| Crystal | Symmetry | System | Functional | Remark | Result |
|---|---|---|---|---|---|
| VGe₂ deposited on AlSb(001) | - | - | ML-r2SCAN with HSE06 band edges | this method failed a lab check | barrier height ΦBn 0.99 eV |
| Cr(111)/SnO₂(110) contact, lattice match 2 | - | - | ML-r2SCAN+rVV10 with HSE06 band edges | this method failed a lab check | barrier height ΦBn -0.40 eV |
| Sn | Fd-3m | dilute Ba solute | ML-r2SCAN | - | heat of solution ΔH_sol from the pure element -0.02 eV |
| As7 Li24 Nd1 O8 | P-1 | - | ML-r2SCAN+rVV10 | - | formation energy -1.54 eV atom⁻¹ |
| KErTe₂(10-14)/HfS₃(001) interface | - | - | ML-r2SCAN+rVV10 with HSE06 band edges | 4f levels left out | VBM of KErTe₂ relative to HfS₃ 1.87 eV |
| CsGaP2 | P212121 | - | ML-r2SCAN+D4 | - | predicted band gap 1.79 eV |
| wurtzite-derived Zn₃MoN₄ | - | (010) facet | ML-r2SCAN+rVV10 | - | IP 5.63 eV |
| Te₂₀Zn₂₀O₆₀ glass | - | - | ML-r2SCAN+rVV10 | a learned potential made the glass | Young modulus 54 GPa |
| interface of β-Al₀.₂₅In₀.₅Ga₁.₂₅O₃ with β-Ga₂O₃, (−201) orientation, at the in-plane lattice constant of β-Al₀.₇₅In₀.₅Ga₀.₇₅O₃ | - | - | an ML model of a dielectric-dependent hybrid with spin–orbit coupling | this method failed a lab check | CBM of β-Ga₂O₃ relative to β-Al₀.₂₅In₀.₅Ga₁.₂₅O₃ -0.11 eV |
| Co4 Fe7 Ga1 | P-31m | (0001) facet | ML-r2SCAN | - | vacuum work function 4.54 eV |
| HgZn4Te3Se2 | P1 | - | ML-r2SCAN+rVV10 | - | K0 55 GPa |
| Cu1 La3 S5 | P6₃cm | - | ML-r2SCAN+rVV10 | - | hole effective mass 1.38 m_0 |
| Ag3 Lu5 O1 | P6₃/mcm | - | ML-r2SCAN | - | formation energy -0.86 eV atom⁻¹ |
| NbN(100)/ML antimonene | - | - | ML-r2SCAN+rVV10 with HSE06 band edges | this method failed a lab check | barrier height ΦBn 0.53 eV |
| Hf₁₂.₈La₉.₁Ta₉.₁Al₂.₇O₆₆.₂ glass | - | - | ML-r2SCAN | a learned potential made the glass | low-frequency dielectric constant 19.8 |
| amorphous Zr59Hf32N9 oxide | - | - | ML-r2SCAN+rVV10 | a learned potential made the glass | Young modulus 140 GPa |
| Cu5 Ir1 O12 Ru2 Sr2 | R-3m | neutral vacant oxygen site, O-rich chemical potentials | ML-r2SCAN | - | formation energy 3.03 eV |
| Zn(10-10)/ML MoSe₂ | - | - | ML-r2SCAN+rVV10 with HSE06 band edges | this method failed a lab check | barrier height ΦBn 0.71 eV |
| glassy WAlMoCo (atomic ratio W:Al:Mo:Co = 60:19:11:10) | - | - | ML-r2SCAN | a learned potential made the glass | mass density 14.42 g/cm3 |
| BaCu2GeSe2Te2 | C2 | - | ML-r2SCAN and r2SCAN+rVV10 | - | static dielectric constant κ 14.2 |
| C2/c Cu6Sn5(100) on P4/nmm ThOS(001) | - | - | ML-r2SCAN+rVV10 | this method failed a lab check | W_sep 0.81 J/m^2 |
| KCaP3O9 | P-6c2 | neutral Ca vacancy, Ca-rich | ML-r2SCAN | - | formation energy 12.95 eV |
| Pm-3n V3Sb(100) on Fm-3m PbTe(100) | - | - | ML-r2SCAN+rVV10 with HSE06 band edges | this method failed a lab check | barrier height ΦBn -0.10 eV |
| Bi1 In1 S2 | Pnma | indium self-interstitial, under the most favorable growth conditions for the defect | ML-r2SCAN+rVV10 with HSE06 band edges | further charges may be stable | formation energy with the Fermi level at midgap 1.03 eV |
| amorphous Si2O3 on GaN | - | - | ML-r2SCAN with hybrid band edges | a learned potential made the glass; this method failed a lab check | electron barrier height 4.03 eV |
| α-TaO(PO₄) | - | - | ML-GW (G₀W₀@r2SCAN) | - | predicted band gap 6.47 eV |
| Th2C3 | I-43d | (110) surface | ML-PBEsol | - | surface formation energy 1.43 J/m^2 |
| Ge2 Rb2 Se5 | I-42m | - | ML-r2SCAN+rVV10, quasi-harmonic to first order | - | average linear CTE at 300 K (r2SCAN) 25.4 ppm/K |
| P63mc CdS(11-20) on P-3m1 Sm2O2Se(01-11) | - | - | ML-r2SCAN+rVV10 with HSE06 band edges | 4f levels left out | VBM of CdS relative to Sm₂O₂Se -0.63 eV |
| Cd(10-10)/ML WS₂ | - | - | ML-r2SCAN+rVV10 | - | work of adhesion W_adh for rigid separation 0.40 J/m^2 |
| SiC₁₁.₁₂₅N₀.₃₇₅ glass (density 3.321 g/cm³) | - | - | ML-r2SCAN+rVV10 | a learned potential made the glass | per-atom formation energy 0.57 eV atom⁻¹ |
| Te | R-3m | isolated Si solute atom | ML-r2SCAN+rVV10 | - | heat of solution ΔH_sol from the pure element 0.34 eV |